Machine-learning estimates for possibly hypothetical materials

When amorphous scandium-tellurium-sulfur (9 at.% Sc, 61 at.% Te and 30 at.% S) is calculated with ML-DFT (r2SCAN) (remark: a learned potential made the glass), the static k value is 28.
When amorphous germanium-selenium-sulfur (28 at.% Ge, 54 at.% Se and 18 at.% S) is calculated with ML-DFT (r2SCAN) (remark: a learned potential made the glass), the static k value is 7.1.
We ran ML-DFT (r2SCAN) on amorphous Si38Zn34Ir28 oxynitride with 35% N (remark: a learned potential made the glass) and found that its static k value is 11.
When amorphous bismuth-germanium-silicon-selenium (33 at.% Bi, 17 at.% Ge, 8 at.% Si and 42 at.% Se) is calculated with ML-DFT (r2SCAN) (remark: a learned potential made the glass), the static k value is 22.
We ran ML-DFT (r2SCAN) on a-Si31.7Ca9.5O30.6N28.2 (remark: a learned potential made the glass) and found that its static k value is 9.
When amorphous Zr55Hf22Ti12La11 oxide is calculated with ML-DFT (r2SCAN) (remark: a learned potential made the glass), the static k value is 23.
We ran ML-DFT (r2SCAN) on a-In15.7Ga14.6Sn8.1O61.6 (remark: a learned potential made the glass) and found that its static k value is 14.
We ran ML-DFT (r2SCAN) on amorphous Zn40Al26Ge19Zr15 oxide (remark: a learned potential made the glass) and found that its static k value is 12.
We ran ML-DFT (r2SCAN) on a-Sn15Ti10.5In8Ga1.4O65.1 (remark: a learned potential made the glass) and found that its static k value is 18.
When amorphous Si51B26P23 oxide is calculated with ML-DFT (r2SCAN) (remark: a learned potential made the glass), the static k value is 4.0.
When a-Al29.2Na17.9O52.8 is calculated with ML-DFT (r2SCAN) (remark: a learned potential made the glass), the static k value is 7.4.
When amorphous zirconium-antimony-tellurium-selenium (35 at.% Zr, 11 at.% Sb, 12 at.% Te and 42 at.% Se) is calculated with ML-DFT (r2SCAN) (remark: a learned potential made the glass), the static k value is 24.
When amorphous indium-antimony-selenium-sulfur (13 at.% In, 21 at.% Sb, 53 at.% Se and 13 at.% S) is calculated with ML-DFT (r2SCAN) (remark: a learned potential made the glass), the static k value is 24.
When a-Al31Y12.7O37.7N18.6 is calculated with ML-DFT (r2SCAN) (remark: a learned potential made the glass), the static k value is 13.
When a-Y20.7Si11.7Ga5.3O62.3 is calculated with ML-DFT (r2SCAN) (remark: a learned potential made the glass), the static k value is 13.
We ran ML-DFT (r2SCAN) on amorphous Al61Si21Zr18 oxide (remark: a learned potential made the glass) and found that its static k value is 10.